Surrogate-model predictions

monoclinic HfO2 (P21/c), one Y atom in place of a host Hf atom in the first coordination shell of the Li_i defect
functional: ML-estimated HSE06
binding energy (positive if they attract) (Fermi level at the conduction band's bottom): -0.02 eV

4H-SiC, vacancy-assisted O on Si sites (with V_Si) carrying total charge -1
functional: surrogate HSE06
migration energy: 6.91 eV